Compound & Space group & Functional & Predicted E$_{gap}$ [eV] \\
\hline
Cs2Ba3Ge2H2BrO6 & P1 & ML-HSE06 & 3.66 \\
AuAsSe & Cm & ML-HSE06 & 0.05 \\
NaPbInMoO6 & Pc & ML-HSE06 & 3.09 \\
Ca3MgHf3SnO12 & P41 & ML-G0W0 with spin-orbit coupling & 6.62 \\
Ca2ZnSb2 & I-42d & ML-HSE06 & 0.66 \\
InAgSiSe$_4$ & P2$_1$/c & ML-HSE06 & 2.18 \\
CdSe & Pa-3 & ML-HSE06 & 1.03 \\
Ti$_3$SnLu$_2$Sr$_3$O$_{14}$ & P321 & ML-G0W0 with spin-orbit coupling & 5.80 \\
RbBi2NbO6 & R-3 & ML-PBE0 & 4.69 \\
Al$_2$PbO$_5$ & P2$_1$/c & ML-HSE06 & 2.72 \\
AlFeGe & Fdd2 & ML-HSE06 & 0.00 \\
Rb4Lu2SnO8 & Cmc21 & ML-G0W0 with spin-orbit coupling & 4.84 \\